formula & symmetry & system & functional & anharmonic linewidth/frequency (heat-capacity-weighted, %) \\
\hline
Li2MoO4 & R3m & at 300 K & ML-r2SCAN meta-GGA & 3.55 \\
CuW2SbO8 & C2/c & at 300 K & ML-r2SCAN meta-GGA & 3.91 \\
Ba$_3$Sc$_2$P$_4$ & No. 58 & temp. 300 K & ML-r2SCAN meta-GGA & 1.65 \\
Li$_2$GdScF$_8$ & No. 82 & temp. 300 K & ML-r2SCAN meta-GGA & 3.36 \\
Ba$_4$PtTi$_2$O$_{10}$ & No. 2 & temp. 300 K & ML-r2SCAN meta-GGA & 3.17 \\
Ba$_2$TaO$_4$Cl & No. 57 & temp. 300 K & ML-r2SCAN+U & 2.79 \\
KV(YO$_4$)$_2$ & No. 12 & temp. 300 K & ML-r2SCAN+U & 4.08 \\
BaV4O9 & P2/c & at 300 K & ML-r2SCAN+U & 1.80 \\